Output of a DFT surrogate for materials that may not exist:

crystal & symmetry & system & method & remark & result \\
\hline
Y$_{3}$Al$_{2}$ & P4$_{2}$/mnm & - & ML-PBEsol & - & room-temperature resistivity 180 uOhm cm \\
Y$_{5}$Zn$_{4}$ & C2/m & (001) surface & ML-r²SCAN & - & electron work function 3.08 eV \\
In$_{6}$Cu$_{3}$SiAg$_{5}$ & Cm & - & ML-r²SCAN & - & predicted band gap E$_{g}$ 0.00 eV \\
Al$_{0.65}$B$_{0.35}$ amorphous alloy & - & - & ML-r²SCAN & a learned potential made the glass; the modulus is about 15% above a fully relaxed glass's & Young's modulus (Y) 123 GPa \\
SrSbGe$_{4}$O$_{10}$ & P4/ncc & - & ML-r2SCAN+U & without LO-TO splitting & highest-frequency Γ mode without LO–TO splitting 903 cm⁻¹ \\
SrTiO$_{3}$ & P2$_{1}$/m & 300 K & ML-r²SCAN & - & κ$_{L}$ (isotopically pure) 5.3 W/m-K \\
interface of NaSbO$_{3}$ with PbTi$_{0.75}$Hf$_{0.25}$O$_{3}$ grown on K$_{0.5}$Na$_{0.5}$NbO$_{3}$(001) & - & - & an ML model of a dielectric-dependent hybrid+SOC & this method failed a lab check & valence-band edge of the first layer above that of the second layer -1.74 eV \\
Y$_{8}$GaB$_{7}$Te$_{7}$Se & P3m1 & - & ML-r²SCAN & - & shear modulus μ 40.5 GPa \\
interface of InP$_{0.5}$As$_{0.5}$ with Al$_{0.1875}$In$_{0.8125}$P grown on InP(110) & - & - & ML-HSE06+SOC & this method failed a lab check & conduction-band edge of the second layer above that of the first layer 0.35 eV \\
Ru2TcGa & Fm-3m & (311) facet & ML-r²SCAN & - & electron work function 4.40 eV \\
Fe$_{7}$Ni & Im$\bar{3}$m & - & ML-PBEsol & - & room-temperature resistivity 7.1 uOhm cm \\
Mg$_{2}$(SeO$_{3}$)F$_{2}$ & Pnma & - & ML-HSE06 & - & optical permittivity ε$_{opt}$ 2.62 \\